| Formula | Symmetry | System | Theory | Remark | Result |
|---|---|---|---|---|---|
| amorphous germanium magnesium aluminum oxynitride (Ge0.8Mg0.13Al0.07O1.267N0.379) | - | - | ML-DFT-r2SCAN | a learned potential made the glass | formation energy -1.85 eV/atom |
| tetragonal Sr2XeF8 | P4/mnc, No. 128 | - | ML-DFT-r2SCAN | without LO-TO splitting | highest zone-center phonon 500 cm⁻¹ |
| GdIn3 | Pmmm | (120) surface | ML-DFT-r2SCAN | - | work function 3.86 eV |
| Zn3CaTe4 | P3m1 | Ca and Zn on each other's sites, charge: 0 | ML-DFT-r2SCAN | - | energy to exchange two nearby atoms 0.72 eV |
| orthorhombic LiMnBi3 | Pbcm, No. 57 | - | ML-r2SCAN+rVV10 | - | formation energy -0.14 eV per atom |
| a-Ge0.56As0.24S0.2 | - | - | an ML model of a learned potential | - | density 4.43 g/cm³ |
| trigonal Zr3TiZn2N2 | P3m1, No. 156 | (0001)-oriented surface | ML-DFT-r2SCAN | - | surface energy 1.72 J/m² |
| O impurity in Al at T = 650 K | - | - | ML-DFT-r2SCAN | - | free energy of segregation to grain boundaries -0.31 eV |
| amorphous Ge55Ta45 oxide | - | - | ML-DFT-r2SCAN | a learned potential made the glass | formation energy -2.50 eV/atom |
| β-(Al0.375Ga0.625)2O3/β-Sc2O3 heterojunction, pseudomorphic on β-Ga2O3(010) | - | - | an ML model of a dielectric-dependent hybrid + SOC | this method failed a lab check | hole barrier from the first layer into the second -0.05 eV |
| cubic Mg6ZrO8 | Fm-3m, No. 225 | - | ML-DFT-r2SCAN | - | mean lattice thermal conductivity with one isotope of each element at 300 K by the Boltzmann equation in r2SCAN 7.6 W/(m K) |
| orthorhombic ScVO4 (scandium vanadate) | Cmcm, No. 63 | Zn replacing Sc | ML-DFT-HSE06 | further charges may be stable | transition level above valence band (0/-1) 0.76 eV |
| SrCaLa6Co2 | P4/m | - | ML-DFT-r2SCAN | - | predicted band gap 0.00 eV |
| orthorhombic NdHoZr2O7 | Imma, No. 74 | Zr vacancy migration, ion charge: 2, path: the easiest | ML-r2SCAN on a learned potential's paths | - | migration barrier 2.65 eV |
| MoSi2(110)/YPt2(110) junction | - | - | ML-r2SCAN+rVV10 | this method failed a lab check | work of separation 3.34 J/m² |
| hexagonal Rb3(CO3)F | P63/m, No. 176 | - | ML-DFT-HSE06 | - | predicted band gap 5.51 eV |